Estimates, from a fitted model

compound | ML-estimated maximum zone-centre phonon frequency [cm⁻¹]
IrK2I6 190
Mg2Sb0.84V1.16O7 980
Mn0.52Co0.48Sb2O4 730
CuFe2ZnBa2F14 660
Rb4As2O7 890
Sr7Ge3Se13 280
YbO6 1300
Zn0.7Fe0.3Se 250
NaCdHCO3 2200
Fe0.5455Co0.5455Al1.908O4 790
K3BF6 940
Sn3PF9 720
Ga5Ge3N 510
Ca2F6Fe 490
Al2WN4 990
Sn2Cs3I9 160
Nb0.6Ta0.4B2 [P6/mmm, no. 191] 820
Ge4O [R-3m, no. 166] 490
Li2NiV2O8 890
EuNaO2 460
Mo5P0.4B2.6 [I4/mcm] 610
Mg2YbPSe2S4 550
Zn0.9Cd0.1PS3 580
Ni3S3.8Te0.2 370
SrHfGe3O9 920
H5Pt2CN5 3700
germanium diphosphide 430
Mg2InSbO6 710
YbRu1.94K0.06Ge2 300
NiS1.8Se0.2 460
potassium tetrathioarsenate 430
PdLaSb2 170